Output of a DFT surrogate for known or invented materials (not first-principles results).

| crystal | symmetry | method | remark | result |
|---|---|---|---|---|
| PdOs/a-Al2O3 | - | ML-r2SCAN meta-GGA | a learned potential made the glass | unrelaxed Wad 1.1 J/m2 |
| Zr10Gd3Pt3 | R-3, #148 | ML-r2SCAN meta-GGA | - | ωp 1.9 eV |
| YRh3O6 | R-3, #148 | ML-r2SCAN meta-GGA | - | static dielectric constant ε0 14 |
| InAs/InAs0.0625P0.9375 heterojunction on In0.5Ga0.5As(001) | - | ML-HSE06 + spin-orbit coupling | this method failed a lab check | valence band offset (first layer relative to the second layer) 0.5 eV |
| Fm-3m CdO(100) on F-43m GaSb(110) | - | ML-r²SCAN+rVV10 with HSE06 band edges | - | valence band offset (film relative to the substrate) -1.8 eV |
| NaLi3MoO5 | P-1, #2 | ML-r²SCAN+U | - | formation energy per atom -2.2 eV atom⁻¹ |
| Pt(110)/monolayer PdS2 | - | ML-r²SCAN+rVV10 with HSE06 band edges | this method failed a lab check | n-type Schottky barrier 0.8 eV |
| Ba13Si6Sn11Bi4Sb22 | P-1, #2 | ML-HSE06 hybrid DFT | - | estimated electronic band gap 0.6 eV |